formula	symmetry	method	result
Au4GeC2S	P-6m2, #187	ML-r2SCAN	stiffness matrix element C44 11 GPa
BaCaSe2	R-3m	ML-r2SCAN+rVV10	vibrational free energy at 600 K -199 meV per atom